Neural-network predictions for real and hypothetical materials (not calculations).

* Sr2CuWO6 (space group C2/m), at 300 K: ML-r2SCAN meta-GGA lattice contribution to thermal conductivity in the isotopically pure limit 2.62 W/mK
* CClF₃ (CFC-13) (space group #6): ML-r2SCAN+rVV10 E_f -1.51 eV/atom
* strontium tantalum oxide Sr₄Ta₂O₉ (space group #165), Sr vacancy diffusion, ion charge: 2, path: the easiest: ML-r2SCAN on a learned potential's paths migration energy 0.88 eV
* tetragonal ZnP₂(001)/cubic AlAs(110) stack: ML-r2SCAN+rVV10 (remark: this method failed a lab check) work of separation 0.70 J m⁻²
* CaSe₂O₆ (space group #14), interstitial H (Hᵢ): an ML model of the study of a defect (r2SCAN, against HSE06's band edges, with one trapped carrier's self-interaction removed) (remark: further charges may be stable) formation energy of the defect with the Fermi level at mid-gap, under growth conditions that favour it 0.83 eV
* yttrium zirconium rhenium nitride Y₂Zr₄Re₃N₃ (space group #15): ML-r2SCAN meta-GGA E_f -1.11 eV/atom
* BaThMgTl₄Cl₁₂ (space group #174): ML-r2SCAN and r2SCAN+rVV10 total (electronic + ionic) dielectric constant 14.1
* NaO₃ (sodium ozonide) (space group #44), (1 3 0) slab, from the bulk band edges: ML-HSE06 hybrid DFT valence band maximum below the vacuum level 6.98 eV
* a-Zn₀.₇Mg₀.₃O/GaN: ML-r2SCAN with hybrid band edges (remark: a learned potential made the glass; this method failed a lab check) barrier height for electrons going from GaN to Zn₀.₇Mg₀.₃O₁ -0.34 eV
* CaHo2S4 (space group P21/c), (001) surface, from the bulk band edges: ML-r2SCAN meta-GGA (remark: 4f levels left out) valence band maximum below the vacuum level 5.55 eV
* BeSc2GeO6 (space group P21/c): ML-r2SCAN meta-GGA shear modulus 110 GPa
* amorphous Ga76Ta24 oxynitride with 40% N: ML-r2SCAN meta-GGA (remark: a learned potential made the glass) estimated band gap E_g including band-tail states 2.59 eV
* Hf-Ni-Pd compound HfNiPd₂ (space group #123): ML-r2SCAN meta-GGA shear modulus 96 GPa
* Rh-Pd-Ag-Sn compound RhPdAgSn (space group #216), (1 1 1) slab: ML-r2SCAN meta-GGA vacuum work function 4.36 eV
* β-(In₀.₂₅Ga₀.₇₅)₂O₃/β-AlIn₀.₅Ga₀.₅O₃ heterostructure, coherently strained to (2̄01)-oriented β-Al₀.₇₅Ga₁.₂₅O₃: an ML model of a dielectric-dependent hybrid + spin-orbit coupling (remark: this method failed a lab check) barrier height for electrons going from β-In₀.₅Ga₁.₅O₃ to β-AlIn₀.₅Ga₀.₅O₃ 0.45 eV
* Cmcm TlI(001) on F-43m ZnTe(100): ML-r2SCAN+rVV10 with HSE06 band edges barrier height for holes going from TlI to ZnTe -1.11 eV
* cubic Si(111)/cubic MgAg(110) stack: ML-r2SCAN+rVV10 (remark: this method failed a lab check) work of separation 2.21 J m⁻²
* Ba2Sn2AsP3 (space group Fmm2), (100) surface: ML-r2SCAN+rVV10 specific surface energy 0.67 J m⁻²
* amorphous Si16Sb7S64Te13: ML-HSE06 hybrid DFT (remark: a learned potential made the glass) estimated band gap excluding tail states 2.33 eV
* cubic SrSe(100)/cubic Cs₂PbCl₆(111) stack: ML-r2SCAN+rVV10 (remark: this method failed a lab check) work of separation 0.44 J m⁻²
* CaLaMg₂ZnPt₂ (space group #1): ML-r2SCAN meta-GGA shear modulus 24.7 GPa
* YAg on diamond(100): ML-r2SCAN meta-GGA specific interface energy γ_i 2.66 J m⁻²
* silver scandium indium sulfide Ag₂ScInS₄ (space group #82): ML-r2SCAN and r2SCAN+rVV10 high-frequency relative permittivity 5.97
* β-Al₀.₇₅In₀.₅Ga₀.₇₅O₃/β-Al₀.₂₅In₀.₂₅Ga₁.₅O₃ heterostructure, coherently strained to (010)-oriented β-Ga₂O₃: an ML model of a dielectric-dependent hybrid + spin-orbit coupling (remark: this method failed a lab check) barrier height for electrons going from β-Al₀.₇₅In₀.₅Ga₀.₇₅O₃ to β-Al₀.₂₅In₀.₂₅Ga₁.₅O₃ 0.03 eV
* ZnGaPS (space group #156): ML-DD-RSH-CAM with spin-orbit coupling estimated VBM–CBM gap 2.93 eV
* Ra9Cu2Zn4O14 (space group C2/m), neutral Ra vacancy, Ra-rich: ML-r2SCAN meta-GGA defect formation enthalpy ΔH_f 5.50 eV
* ordered Hf₄Si₀.₅Ge₀.₅Bi₂Pd₄(2 0 1̄) slab (space group #12): ML-r2SCAN meta-GGA specific surface energy 1.19 J m⁻²
* MoSi₂ on H-terminated diamond(100): ML-r2SCAN with HSE06 band edges (remark: this method failed a lab check) electron Schottky barrier 4.91 eV
* NaSr2AgB2S6 (space group P21/c): ML-r2SCAN meta-GGA bulk elastic modulus 37.3 GPa
* 4H SiC(0001)B/tetragonal InGaSb₂(100) [zincblende (110)] heterointerface: ML-r2SCAN+rVV10 with HSE06 band edges barrier height for holes going from SiC to InGaSb₂ -1.47 eV
* silver containing dissolved magnesium at 550 kelvin: ML-r2SCAN meta-GGA intergranular segregation free energy -0.14 eV
* scandium gallium silicide ScGaSi (space group #63): ML-DFT (PBEsol) E_f -0.60 eV/atom